Crystal, Space group, System, Theory, Remark, Transition level above valence band (+1/0) [eV]
ZnS, P6422, Sn on Zn's site, ML-HSE06 hybrid DFT, further charges may be stable, 1.6